Estimates, from a fitted model

For each compound: ML-estimated band gap [eV]; ML-estimated total thermal conductivity [W/(m K)]; ML-estimated zero-frequency dielectric constant
NaCoSe2 is 0.9 2.82 13.0
Cs0.96Cu0.04GdHgSe3 (space group Cmcm) is 2.4 0.53 14.4
Mg0.4Zn0.6WO4 (space group No. 13) is 4.0 3.03 14.5
Eu2HoAs4Cl3O19 is 3.3 2.58 7.8
Sr0.08Pb0.92Se is 0.36 1.19 238
Si0.7B3Pt0.3 is 1.9 25.4 12.5
S0.4O0.6 is 3.5 3.58 4.46
GaSb0.87As0.13 is 0.64 10.7 15.7